None of the values below was calculated or measured; each is a machine-learned estimate of what the named method would yield. Some random noise has been added.

This section concerns the Zn-on-Hf substitution immediately neighbouring substitutional Sb on the Hf site in HfSiO4 (remark: all defects neutral), whose defect-pair binding energy in ML-HSE06 is 5.6 eV.
With exchange and correlation described by ML-HSE06, the pair binding energy (energy of the isolated neutral defects minus that of the neutral pair) for AlAs with Br on the As sublattice sitting right next to Na at a site normally held by Al is 3.3 eV.
For substitutional Ni on the Ga site adjacent to the P vacancy in GaP (F-43m), the ML-HSE06 pair binding strength (energy by which the neutral pair lies below its separate neutral constituents) is 1.0 eV.
Note that the ML-HSE06 neutral-pair binding energy for a defect pair in fluorite CeO2 with substitutional La on the Ce site next to a single N interstitial is 1.3 eV.
As for a complex of substitutional vanadium on the In site and the V_Zn defect at nearest-neighbour separation in crystalline InGaZnO4, with Ga and Zn ordered in rows, the binding energy (separated minus paired, all defects neutral) with ML-HSE06 comes out at 4.2 eV.
At the ML-HSE06 level, the defect binding energy (pair and separate parts all uncharged, positive means bound) for the nearest-neighbour configuration of the P_O substitutional defect and P occupying one O site in polar orthorhombic HfO2 is about 1.18 eV.
System: interstitial Fe and Mg substituting for La side by side in hexagonal La2O3 (remark: all defects neutral); functional: ML-HSE06; defect-pair binding energy: 4.6 eV.
For reference, the ML-HSE06 binding energy (energy released when two neutral defects form a neutral pair) for In at a site normally held by C paired with Li on the C sublattice at nearest-neighbour distance in C is about 6.8 eV.
Checked the ML-HSE06 pairing energy (isolated neutral defects minus neutral pair, positive if bound) for a pair of adjacent defects in AlAs (F-43m) comprising Cu substituting for Al and Te substituting for As and got 2.07 eV.
Property: defect binding energy (pair and separate parts all uncharged, positive means bound); system: Y substituting for Sn directly beside Co at an interstitial site in litharge-type SnO; ML-HSE06 value: about 0.02 eV.
Estimated pair stabilization energy (energy saved by combining two neutral defects into a neutral complex) for Ru at an interstitial site with one C atom in an interstitial position as its nearest neighbour in LaAlO3 (ML-HSE06): 4.3 eV.
As for Mn at an interstitial site adjacent to a single N interstitial in SnO2 (remark: all defects neutral), the pair binding energy with ML-HSE06 comes out at 3.78 eV.
ML-HSE06 | P at a site normally held by S in the first coordination shell of a vacancy on the S sublattice in monolayer MoS2 | binding energy (cost of moving the two defects far apart, all species neutral) | 1.7 eV
ML-HSE06 pair dissociation energy (energy needed to split the neutral pair into isolated neutral defects) for N at an interstitial site in the first coordination shell of the Au interstitial in GaN (P63mc): 0.8 eV.
Estimated complex binding energy (sum of the two neutral formation energies minus that of the neutral pair) for a defect pair in Si2N2O with the H_O substitutional defect next to P occupying one O site (ML-HSE06): about 0.31 eV.
Using ML-HSE06, we find that the defect-defect binding energy for one Cl atom in place of a host O atom and a single Pd atom replacing Be side by side in BeO (remark: all defects neutral) is 1.9 eV.
Estimated neutral-state binding energy for LaAlO3 (R-3c) with C at an interstitial site sitting right next to a single W atom replacing Al (ML-HSE06): 2.6 eV.
